Surrogate-model predictions

compound  system  theory  migration barrier [eV]
zinc-blende CdTe  He_i [0]  ML-estimated r2SCAN  0.57